# Properties predicted by machine learning for real and hypothetical materials (not first-principles results)

Task: estimate the ML-r²SCAN with HSE06 band edges result for Se on S's site in BeS (F-43m) (in the growth that favours it most) (remark: further charges may be stable).
Answer: formation energy with the Fermi level at midgap 0.28 eV

Task: estimate the ML-DFT-r2SCAN result for a (11-21) slab of trigonal Zr6N (P-31m).
Answer: work function Φ 3.73 eV

Task: estimate the ML-r²SCAN+D3 result for Ge11As13Te24Se52 glass (at.%) (remark: a learned potential made the glass).
Answer: formation energy per atom -0.03 eV/atom

Q: What does ML-r²SCAN+rVV10 give for a (102) slab of monoclinic TeSe2 (P2_1/c)?
A: The valence band maximum below the vacuum level is 5.31 eV.

Q: What does ML-r²SCAN+rVV10 give for 1L-TiS3 on a Bi (0001) electrode?
A: The unrelaxed W_sep is 0.35 J m⁻².

Task: estimate the ML-r²SCAN with HSE06's shift result for amorphous Hf97Zr3 oxynitride with 12% N (remark: a learned potential made the glass; this method failed a lab check).
Answer: predicted Tauc bandgap Eg 4.22 eV

Q: What does ML-r²SCAN+rVV10 give for a (10-11) slab of rhombohedral Na2SSe2 (R32) (from the bulk band edges)?
A: The valence band maximum below the vacuum level is 4.57 eV.

Q: What does ML-DFT-r2SCAN give for orthorhombic Yb4PrSiRu2C7 (Cmcm) (remark: 4f levels left out)?
A: The predicted Eg is 0.00 eV.

Task: estimate the ML-DFT-r2SCAN result for Mg7Hg8AlO16 (Amm2).
Answer: B0 98 GPa

Q: What does ML-HSE06 + SOC give for the In0.1875Al0.6875Ga0.125N/Al0.8125In0.1875N interface on a (0001) In0.125Ga0.875N substrate (remark: this method failed a lab check)?
A: The Ec(In0.1875Al0.8125N) - Ec(In0.1875Al0.6875Ga0.125N) is 0.11 eV.

Task: estimate the ML-r²SCAN+rVV10 result for Bi4Se3 (0001)/Zr2Se (100) (remark: this method failed a lab check).
Answer: work of separation (WoS) 1.57 J m⁻²

Q: What does ML-DFT-r2SCAN give for PGeN (C2/m)?
A: The ΔEf is 0.04 eV/atom.